Rough figures, taken from calculations and perturbed at random

* diamond-cubic germanium, tin-oxygen pair (Sn_Ge–Oᵢ): approximate hybrid DFT (HSE06) Eb (neutral defects, energy released on pairing) 0.2 eV
* ferroelectric orthorhombic hafnium oxide, aluminum-nitrogen pair (Al_Hf–N_O): approximate hybrid DFT (HSE06) Eb (Al_Hf[-1] + N_O[0] ⇌ (Al_Hf–N_O)[-1], energy released on pairing) 0.29 eV